# ML estimates for real and hypothetical materials (not first-principles results)

When a native oxygen interstitial in Sr6Co5O15 (C2) (in the growth that favours it most) is calculated with ML-r²SCAN with HSE06 band edges (remark: further charges may be stable), the E_form (E_F at midgap) is 1.71 eV.

When Pm-3m ScAl3(100) on F-43m AlP(110) is calculated with ML-r²SCAN+rVV10 with HSE06 band edges (remark: this method failed a lab check), the electron barrier height is 0.63 eV.

We ran ML-r²SCAN+U+rVV10 on Zr3Mn4H2Cl14 (C2/m) and found that its hole effective mass is 8.8 m₀.

We ran ML-r²SCAN on Mg3HfZr12 (P4/mmm) and found that its formation energy per atom is 0.04 eV/atom.

We ran ML-r²SCAN+rVV10 on amorphous In58Ta18Si17Ga7 oxide (remark: a learned potential made the glass) and found that its density is 6.33 g/cm^3.

When amorphous Al45Hf29Si19Nb7 oxide is calculated with ML-r²SCAN+rVV10 (remark: a learned potential made the glass), the Young's modulus is 124 GPa.

When Rb3AlP2(010) surface (Ibam) (from the bulk band edges) is calculated with ML-HSE06, the VBM depth below vacuum is 1.78 eV.

We ran ML-r²SCAN+rVV10 on glassy Zn0.64Sn0.15Si0.15In0.06Ox (remark: a learned potential made the glass) and found that its density is 5.36 g/cm^3.